Approximate values: calculated results with some random noise added.

In the approximate r²SCAN with HSE06 band edges description of TiSi on Si(111), with segregated Hf (remark: this method failed its lab check), the Schottky barrier to the valence band is about 0.0 eV.
Within approximate r²SCAN with HSE06 band edges, the Schottky barrier to the valence band for the AuSn/AlGaN2(000-1) metal-semiconductor junction (remark: this method failed its lab check) comes to about 2.8 eV.
Checked the approximate r²SCAN with HSE06 band edges Schottky barrier to the valence band for crystalline Ta3ZrN4 in contact with Al2O3 (remark: a learned potential made the glass; doubtful) and got about 4.19 eV.
[approximate r²SCAN+rVV10 with HSE06 band edges] The Schottky barrier to the valence band for C2/m Ni3Sn4(100) on Pbam Bi2Al4O9(001) (remark: this method failed a lab check: a barrier's change between two metals on one substrate) is about 2.90 eV.
Here the Schottky barrier to the valence band for the MoSi2/Si(110) metal-semiconductor junction, with segregated Ag (remark: this method failed its lab check) is given by approximate r²SCAN with HSE06 band edges as 0.73 eV.
